formula	space group	case	theory	remark	result
titanium carbide TiC	Fm-3m, no. 225	-	ML-r²SCAN	-	intrinsic resistivity at 300 K 12 μΩ·cm
Ge<sub>10</sub>Sb<sub>6</sub>Te<sub>8</sub>S<sub>76</sub> glass	-	-	ML-r2SCAN+D3	a learned potential made the glass	energy of formation (E<sub>form</sub>) 0.0 eV per atom
magnesium titanium oxide Mg<sub>2</sub>TiO<sub>4</sub>	Fd-3m, no. 227	Mg self-interstitial	an ML model of the study of a defect (r2SCAN, against HSE06's band edges, with one trapped carrier's self-interaction removed)	further charges may be stable	defect formation energy E<sub>f</sub> (E<sub>F</sub> at midgap, most favorable chemical potentials) 0.7 eV
Rb2LiAlBi2	Ibam	-	ML-r2SCAN+rVV10	-	effective mass (holes) 0.7 m_0
barium erbium iodide Ba<sub>2</sub>ErI<sub>7</sub>	P2<sub>1</sub>/c, no. 14	-	ML-HSE06	4f levels left out	estimated bandgap energy 3.9 eV
barium gallium tantalum oxide Ba<sub>2</sub>GaTaO<sub>6</sub>	R-3m, no. 166	O vacancy diffusion, ion charge: -2, path: the easiest	ML-HSE06 on a learned potential's paths	-	E<sub>m</sub> 0.7 eV
titanium chromium phosphide TiCr<sub>5</sub>P<sub>3</sub>	P2<sub>1</sub>/m, no. 11	-	ML-r²SCAN	-	estimated bandgap energy 0.0 eV
45.2La<sub>2</sub>O<sub>3</sub>·28.7Ta<sub>2</sub>O<sub>5</sub>·13.9HfO<sub>2</sub>·12.2MgO glass	-	-	ML-r2SCAN with HSE06's shift	a learned potential made the glass; this method failed a lab check	estimated Tauc band gap 5.2 eV